# Machine-learning estimates

* Ga1 Ni2 Sb1 Ti2 (space group No. 122): ML-DFT-r2SCAN hole effective mass 1.74 mₑ
* Sr2MnSnSe5 (space group Cmc21): ML-r²SCAN+rVV10 hole effective mass 1.97 mₑ
* Bi5Te3Se2Cl5O15 (space group Pnma): ML-DFT-r2SCAN hole effective mass 5.5 mₑ
* H1 Nb1 Nd6 O30 Si9 (space group No. 43): ML-DFT-r2SCAN hole effective mass 14.1 mₑ